Surrogate-model predictions

Compound & Space group & System & Theory & Result \\
\hline
C & Fd-3m & In on C's site next to interstitial H & estimated hybrid DFT (HSE06) & pairing energy for In_C⁻¹ + Hᵢ⁺¹ ⇌ (In_C–Hᵢ)⁰ (positive = bound) 2.99 eV \\
beta-Si3N4 & P63/m & C on N's site next to Na on Si's site & ML-estimated hybrid DFT (HSE06) & pairing energy for Fermi energy at the valence band edge (positive = bound) 3.17 eV \\
wurtzite ZnO & - & Ag_Zn-Si_O complex & ML-predicted hybrid DFT (HSE06) & pairing energy for Ag_Zn⁻¹ + Si_O⁰ ⇌ (Ag_Zn–Si_O)⁻¹ (positive = bound) 0.4 eV \\
sapphire (Al₂O₃) & - & Cl_O-Se_O complex & surrogate hybrid DFT (HSE06) & pairing energy for Fermi energy at the valence band edge (positive = bound) -0.49 eV \\
wurtzite AlN & No. 186 & Nb_Al-Ti_Al complex & estimated hybrid DFT (HSE06) & pairing energy for Nb_Al⁰ + Ti_Al⁰ ⇌ (Nb_Al–Ti_Al)⁰ (positive = bound) 0.63 eV \\
HfO2 & Pca21 & I on O's site next to La on Hf's site & estimated hybrid DFT (HSE06) & pairing energy for I_O⁺³ + La_Hf⁺¹ ⇌ (I_O–La_Hf)⁺⁴ (positive = bound) 1.22 eV \\
wurtzite GaN & P63mc & Hf on Ga's site next to interstitial Fe & ML-estimated hybrid DFT (HSE06) & pairing energy for Hf_Ga⁺¹ + Feᵢ⁰ ⇌ (Hf_Ga–Feᵢ)⁺¹ (positive = bound) 0.27 eV \\
zinc-blende GaAs & F-43m & Se on As's site next to Si on As's site & surrogate hybrid DFT (HSE06) & pairing energy for Fermi energy at the conduction band edge (positive = bound) 0.28 eV \\
monoclinic ZrO₂ & No. 14 & Ta_Zr-Te_O complex & ML-predicted hybrid DFT (HSE06) & pairing energy for Fermi energy at the conduction band edge (positive = bound) 0.82 eV \\
rutile SnO2 & P42/mnm & Ca on Sn's site next to Si on Sn's site & ML-hybrid DFT (HSE06) & pairing energy for Ca_Sn⁰ + Si_Sn⁺¹ ⇌ (Ca_Sn–Si_Sn)⁺¹ (positive = bound) 1.22 eV \\
ZnGaInO₄ & No. 10 & Ca_Ga-P_In complex, ordered alloy & ML-predicted hybrid DFT (HSE06) & pairing energy for neutral defects (positive = bound) 3.09 eV \\
quartz (SiO₂) & No. 154 & Lu_Si-V_Si complex & estimated hybrid DFT (HSE06) & pairing energy for neutral defects (positive = bound) 3.47 eV \\
diamond cubic Si & Fd-3m & Ga on Si's site next to interstitial N & ML-hybrid DFT (HSE06) & pairing energy for neutral defects (positive = bound) 1.43 eV \\
rhombohedral perovskite AlLaO₃ & - & Ba_La-Na_La complex & estimated hybrid DFT (HSE06) & pairing energy for Ba_La⁻¹ + Na_La⁻¹ ⇌ (Ba_La–Na_La)⁻² (positive = bound) 0.15 eV \\
zinc-blende GaSb & F-43m & Na on Ga's site next to Si on Sb's site & ML-predicted hybrid DFT (HSE06) & pairing energy for Fermi energy at mid-gap (positive = bound) -0.27 eV \\
h-BN & P63/mmc & Fe on B's site next to interstitial H & ML-estimated hybrid DFT (HSE06) & pairing energy for neutral defects (positive = bound) 3.34 eV \\
4H-SiC & - & Si_C-Feᵢ complex & ML-predicted hybrid DFT (HSE06) & pairing energy for Si_C⁰ + Feᵢ⁺¹ ⇌ (Si_C–Feᵢ)⁺¹ (positive = bound) 0.55 eV \\
hexagonal La2O3 & P-3m1 & Cl on O's site next to Fe on La's site & ML-estimated hybrid DFT (HSE06) & pairing energy for Cl_O⁰ + Fe_La⁻³ ⇌ (Cl_O–Fe_La)⁻³ (positive = bound) 1.17 eV \\
zinc-blende SiGe & F-43m & Au on Si's site next to Pd on Si's site, an ordered alloy & surrogate hybrid DFT (HSE06) & pairing energy for Au_Si⁻¹ + Pd_Si⁻¹ ⇌ (Au_Si–Pd_Si)⁻² (positive = bound) 0.18 eV \\
molybdenite (MoS₂) & No. 194 & F_S-Clᵢ complex & ML-predicted hybrid DFT (HSE06) & pairing energy for neutral defects (positive = bound) 1.26 eV \\
tetragonal TiSrO₃ & - & Ag_Ti-As_Sr complex & ML-predicted hybrid DFT (HSE06) & pairing energy for Ag_Ti⁻³ + As_Sr⁺³ ⇌ (Ag_Ti–As_Sr)⁰ (positive = bound) 0.91 eV \\
cubic GaP & - & Ag_Ga-V_P complex & ML-predicted hybrid DFT (HSE06) & pairing energy for Fermi energy at mid-gap (positive = bound) 1.97 eV \\
zircon (ZrSiO₄) & - & B_Zr-F_O complex & ML-estimated hybrid DFT (HSE06) & pairing energy for B_Zr⁻² + F_O⁻¹ ⇌ (B_Zr–F_O)⁻³ (positive = bound) 0.61 eV \\
diamond-cubic Ge & No. 227 & Al_Ge-Cl_Ge complex & surrogate hybrid DFT (HSE06) & pairing energy for Fermi energy at mid-gap (positive = bound) 1.29 eV \\